Estimates for ideal, clean interfaces

P63/mmc Os(0001) on F-43m InP(110) was studied in ML-predicted r2SCAN+rVV10 (remark: this method failed a lab check: work of separation), where its work of separation W_sep equals 2.84 J/m^2.

Within ML-predicted r2SCAN+rVV10, the fcc Au(100)/trigonal SrZn₂As₂(101̄1) interface (remark: this method failed a lab check: work of separation) is found to have a work of separation W_sep of 1.3 J/m^2.

Within ML-predicted r2SCAN+rVV10, the orthorhombic TlF(100)/β-TeO₃(011̄2) interface is found to have a work of separation W_sep of 0.81 J/m^2.

Within ML-predicted r2SCAN+rVV10, the CsCl-type SmRh(110)/zircon-type ZrSiO₄(110) interface (remark: this method failed a lab check: work of separation) is found to have a work of separation W_sep of 1.68 J/m^2.

Within ML-predicted r2SCAN+rVV10, the orthorhombic Cu₃Ge(100)/grossite CaAl₄O₇(100) interface (remark: this method failed a lab check: work of separation) is found to have a work of separation W_sep of 0.66 J/m^2.

Within ML-predicted r2SCAN+rVV10, the cubic TiIr₃(110)/cubic Cu₃Au(110) interface is found to have a work of separation W_sep of 4.95 J/m^2.

the tetragonal NbTe₄(100)/cubic PtSn₂(110) interface was studied in ML-predicted r2SCAN+rVV10, where its work of separation W_sep equals 0.62 J/m^2.

Within ML-predicted r2SCAN+rVV10, Li(110) on TaN(001) (rock salt structure) (remark: this method has passed no lab check, and failed one on pairs that react) is found to have a work of separation W_sep of 1.73 J/m^2.

the tetragonal Ta₃B₂(100)/hexagonal Ti₂InN(0001) interface was studied in ML-predicted r2SCAN+rVV10, where its work of separation W_sep equals 4.77 J/m^2.

Within ML-predicted r2SCAN+rVV10, the Au(111)–NiSi₂(111) interface (remark: this method has passed no lab check, and failed one on pairs that react) is found to have a work of separation W_sep of 2.3 J/m^2.

P-3m1 NiTe2(0001) on R-3 Pd20Te7(11-20) was studied in ML-predicted r2SCAN+rVV10, where its work of separation W_sep equals 1.29 J/m^2.

Within ML-predicted r2SCAN+rVV10, P63/mcm Sc5Si3(0001) on F-43m ZnS(111)A (remark: this method failed a lab check: work of separation) is found to have a work of separation W_sep of 2.3 J/m^2.

the L10 NbIr(100)/α-W(111) interface was studied in ML-predicted r2SCAN+rVV10, where its work of separation W_sep equals 6.12 J/m^2.

the Fe(110)–NaCl(001) interface was studied in ML-predicted r2SCAN+rVV10 (remark: this method failed a lab check: a work of adhesion's change between two substrates), where its work of separation W_sep equals 0.48 J/m^2.

Within ML-predicted r2SCAN+rVV10, the tetragonal NiF₂(101)/zinc-blende ZnTe(110) interface is found to have a work of separation W_sep of 0.28 J/m^2.

Within ML-predicted r2SCAN+rVV10, the orthorhombic MoP₂(010)/β-YSF(0001) interface (remark: this method failed a lab check: work of separation) is found to have a work of separation W_sep of 0.4 J/m^2.

Within ML-predicted r2SCAN+rVV10, Pnma PtSi(101) on P6/mmm LaGa2(0001) is found to have a work of separation W_sep of 2.9 J/m^2.

Fm-3m Au(111) on P63/mmc Pt2B(10-10) was studied in ML-predicted r2SCAN+rVV10, where its work of separation W_sep equals 2.51 J/m^2.

the cubic MgAu(110)/monoclinic LaTaO₄(100) interface was studied in ML-predicted r2SCAN+rVV10 (remark: this method failed a lab check: work of separation), where its work of separation W_sep equals 1.09 J/m^2.

Within ML-predicted r2SCAN+rVV10, the Ce(001)–W-terminated W₂B(001) interface (remark: this method has passed no lab check, and failed one on pairs that react) is found to have a work of separation W_sep of 3.93 J/m^2.

the α-V₃S(100)/cubic LaSb(100) interface was studied in ML-predicted r2SCAN+rVV10, where its work of separation W_sep equals 2.17 J/m^2.

Within ML-predicted r2SCAN+rVV10, the cubic LiBr(100)/cubic HfPdSn(100) interface is found to have a work of separation W_sep of 0.56 J/m^2.

Within ML-predicted r2SCAN+rVV10, R-3c LaCuO3(01-12) on P4/nmm ZrS(001) is found to have a work of separation W_sep of 4.64 J/m^2.

Within ML-predicted r2SCAN+rVV10, the fcc Pt(110)/cubic HoTl(110) interface is found to have a work of separation W_sep of 4.67 J/m^2.